Output of a DFT surrogate for real and hypothetical materials (not calculations):

Compound & Symmetry & Theory & Effective mass of a hole (m*h) [m0] \\
\hline
C14H13NOTi & P21 & ML-r²SCAN+rVV10 & 9 \\
CsMgCl3 & Pm-3m & ML-r²SCAN+rVV10 & 2.0 \\
KCrVCl6 & P-31c & ML-r²SCAN+U+rVV10 & 21 \\
InClF2 & P42/mnm & ML-r²SCAN & 2.4 \\
CuTi2SbO6 & R3 & ML-r²SCAN+rVV10 & 7 \\
C16H20AuN4ScSe4S6 & P-1 & ML-r²SCAN+rVV10 & 5 \\
PaNbMoO6 & P-31c & ML-r²SCAN+U & 2.3 \\
SbSe2 & Cm & ML-r²SCAN+rVV10 & 0.5 \\